Estimated by a model fitted to DFT

Sr on C's site next to interstitial F in 4H-SiC was studied in ML-HSE06 (remark: shallow levels aren't counted), where its ε(+1/0) above the valence band maximum equals 1.41 eV.

W on Ga's site next to interstitial H in hexagonal GaN was studied in ML-HSE06, where its charge-neutral pair binding energy equals 1.85 eV.

Within estimated HSE06, the F_O-Si_Hf pair in HfZrO4 (Pc) (an ordered alloy) is found to have a binding energy with pair and constituents neutral of 0.8 eV.